Formula & Functional & Remark & Contact angle [degrees] \\
\hline
ruthenium aluminide (110) on top of zirconium disilicide (001) (C49 type) & ML-r²SCAN+rVV10 & this method failed a lab check & 69 \\
rhenium(0001) on top of dititanium nitride (101) (anti-rutile type) & ML-r²SCAN+rVV10 & this method failed a lab check & 81 \\
CuAu(101) on Nb2O5(110) (B-type pentoxide structure) & ML-r²SCAN+rVV10 & this method failed a lab check & 114 \\
copper(111) on top of pentamolybdenum trisilicide (101) (W5Si3 type) & ML-r²SCAN+rVV10 & this method failed a lab check & 29 \\
Rh(111) on N-ended Ta2N(0001) (ε-Fe2N structure) & ML-r²SCAN+rVV10 & this method failed a lab check & 87 \\
Ti(0001) on B-ended TiB2(0001) (aluminium diboride structure) & ML-r²SCAN+rVV10 & this method failed a lab check & 0 \\
bismuth(0001) on top of TaN-terminated ditantalum nitride (−12−11) (ε-Fe2N type) & ML-r²SCAN+rVV10 & this method failed a lab check & 0 \\
potassium(110) on top of calcium tungstate (112) (scheelite type) & ML-r²SCAN+rVV10 & this method failed a lab check & 3 \\
magnesium(0001) on top of zirconium carbide (110) (rock salt type) & ML-r²SCAN+rVV10 & this method failed a lab check & 0 \\
thallium(0001) on top of molybdenum monocarbide (10−11) (tungsten carbide type) & ML-r²SCAN+rVV10 & this method failed a lab check & 0 \\
gold(001) on top of Al-terminated vanadium aluminum carbide (0001) (211 MAX type) & ML-r²SCAN+rVV10 & this method failed a lab check & 0 \\
Sb(0001) on Sc2O3(110) (bixbyite structure) & ML-r²SCAN+rVV10 & this method failed a lab check & 61 \\